# Machine-learning estimates for materials that may not exist

With ML-r2SCAN, we obtain for a neutral N vacancy in H14Zn12N13 (R3) (N-rich) an E_form of 0.0 eV. Calculations on a Mn2Au(001)/hexagonal MoTe2(0001) stack with ML-r2SCAN+rVV10 (remark: this method failed a lab check) yield an ideal work of separation (W_sep) of 1.0 J/m². With ML-r2SCAN, we obtain for Ru3PaLaSr3Ba2O21 (P1) a bulk modulus B of 65 GPa. With ML-r2SCAN, we obtain for CdAgI2Br (C2/m) a bulk modulus B of 18 GPa. With ML-RPBE, we obtain for a (001)-oriented surface of Zn6Au2La (P4/mmm) an adsorption energy of atomic hydrogen at the GGA-RPBE level of 0.0 eV. With ML-r2SCAN, we obtain for Hf5Mg2Ac (Immm) a bulk modulus B of 67 GPa. With ML-HSE06 + spin-orbit coupling, we obtain for the junction between Ge0.9375Si0.0625 and In0.875Ga0.125As0.875P0.125 grown on In0.625Al0.375As(001) (remark: this method failed a lab check) a band offset CBM(In0.875Ga0.125As0.875P0.125) − CBM(Si0.0625Ge0.9375) of -0.2 eV. Calculations on P63/mmc MoTe2(0001) on I4/mmm TiGa3(112), fit 2 with ML-r2SCAN+rVV10 (remark: this method failed a lab check) yield an ideal work of separation (W_sep) of 0.7 J/m². Calculations on La3Y7P2Pt2 (P213) with ML-revTPSS yield a formation energy from the elements of -0.8 eV/atom. Calculations on a (01-18)-oriented surface of TaLi6Se4Br3 (R3) with ML-r2SCAN yield a surface formation energy of 0.2 J/m². Calculations on Na7Mn3GaCo13O32 (R3m) with ML-r2SCAN+U yield an estimated band gap of 1.4 eV. Calculations on Ca3La7Al7In8Au7 (Amm2) with ML-r2SCAN yield a Drude plasma energy ħΩ_p of 2.4 eV. With ML-r2SCAN, we obtain for Sr5Si3 on AlGaAs2(110) an interface energy per unit area of -0.5 J/m². With ML-r2SCAN on a learned potential's paths, we obtain for yttrium vacancy migration in InYN2 (Pmc21) (ion charge: 3, path: the easiest) an E_m of 2.0 eV. With ML-HSE06 + spin-orbit coupling, we obtain for the junction between CdTe0.0625Se0.9375 and Ga0.375In0.625P grown on GaSb(001) (remark: this method failed a lab check) a band offset CBM(In0.625Ga0.375P) − CBM(CdSe0.9375Te0.0625) of 0.2 eV. Calculations on the Pd(110)/1L arsenene contact with ML-r2SCAN+rVV10 yield a work of adhesion W_adh for rigid separation of 2.6 J/m². Calculations on Ag(111)/SrTiO3(100) with ML-r2SCAN+rVV10 with HSE06 band edges (remark: this method failed a lab check) yield an n-type SBH of 0.2 eV. Calculations on YLaAs2 (R-3m) with ML-r2SCAN yield a formation energy from the elements of -1.8 eV/atom. With ML-HSE06, we obtain for Y6TeS12 (R-3) an estimated band gap of 1.2 eV. With ML-r2SCAN, we obtain for Ga5In3As4N (P-3m1) an estimated band gap of 0.0 eV. Calculations on strontium gallate (SrGa2O4) (P-31m) with ML-r2SCANh yield an electronic dielectric constant of 3.1. With ML-HSE06, we obtain for ThLi6KCsTe6 (C2/m) an estimated band gap of 2.5 eV. With ML-r2SCAN+U, we obtain for Na2Ca2Ni2PdF14 (Cc) an estimated band gap of 1.9 eV. Calculations on a SrZn2P2(0001)/MgTiO3(10-14) stack with ML-r2SCAN+rVV10 (remark: this method failed a lab check) yield an ideal work of separation (W_sep) of 0.7 J/m².